Machine-learning estimates, not calculations

HfO2 (P21/c), In migration by the vacancy mechanism, monoclinic, on Hf's site, paired with a vacancy of Hf, charge -5 | ML-estimated r2SCAN meta-GGA | migration barrier: 2.47 eV
zinc monoxide, Sn–vacancy pair moving on the Zn sublattice, q = -2 | ML-r2SCAN meta-GGA | migration barrier: 1.29 eV
monoclinic gallium sesquioxide, Si-F pair (Si_{O}–F_{O}) | ML-HSE06 hybrid DFT (remark: shallow levels aren't counted) | charge-state transition level (6+/5+) referenced to the VBM: 0.55 eV
zincblende carborundum, Sr-B pair (Sr_{Si}–B_{C}) | surrogate HSE06 hybrid DFT (remark: shallow levels aren't counted) | charge-state transition level (+/0) referenced to the VBM: 0.6 eV
diamond-cubic Ge (Fd-3m), H on Ge's site next to N on Ge's site | estimated HSE06 hybrid DFT | pair binding energy for n-type limit, EF = Ec (positive means attraction): 0.24 eV
ZrSiO4 (I41/amd), S migration by the vacancy mechanism, zircon-type, on O's site, paired with a vacancy of O, charge 0 | estimated r2SCAN meta-GGA | migration barrier: 4.02 eV
tetragonal strontium titanium trioxide (No. 140), Nb-C pair (Nb_{Sr}–C_{O}) | surrogate HSE06 hybrid DFT (remark: shallow levels aren't counted) | charge-state transition level (8+/7+) under the CBM: 2.23 eV
anatase titanium(IV) oxide, vacancy-S pair (V_{Ti}–S_{O}) | ML-estimated HSE06 hybrid DFT | pair binding energy for (S_{O}–V_{Ti})³⁺ from S_{O}⁴⁺ + V_{Ti}⁻ (positive means attraction): 5.19 eV
c-boron nitride, W-Ta pair (W_{B}–Ta_{B}) | ML-estimated HSE06 hybrid DFT | pair binding energy for n-type limit, EF = Ec (positive means attraction): 1.98 eV
gallium monoarsenide, interstitial Te diffusion, q = 0 | ML-predicted HSE06 hybrid DFT | migration barrier: 0.93 eV
Pt (Fm-3m), Ge migration by the vacancy mechanism, fcc, on Pt's site, paired with a vacancy of Pt | ML-estimated r2SCAN meta-GGA | migration barrier: 0.96 eV
hafnon (hafnium(IV) silicate), Zr-F pair (Zr_{Si}–F_{O}) | surrogate HSE06 hybrid DFT | pair binding energy for n-type limit, EF = Ec (positive means attraction): 0.96 eV
zinc-blende InP (F-43m), La on In's site next to a vacancy of P | estimated HSE06 hybrid DFT | pair binding energy for p-type limit, EF = Ev (positive means attraction): 0.26 eV
2H-moly disulfide (No. 194), Ti-Ga pair (Ti_{Mo}–Ga_{Mo}) | surrogate HSE06 hybrid DFT | pair binding energy for p-type limit, EF = Ev (positive means attraction): 0.27 eV
cubic yttrium sesquioxide (No. 206), N-Cd pair (N_{i}–Cd_{Y}) | ML-HSE06 hybrid DFT (remark: shallow levels aren't counted) | charge-state transition level (-/2-) referenced to the VBM: 3.1 eV
Si2N2O (Cmc21), W on Si's site next to interstitial F | ML-HSE06 hybrid DFT (remark: shallow levels aren't counted) | charge-state transition level (+/0) referenced to the VBM: 2.94 eV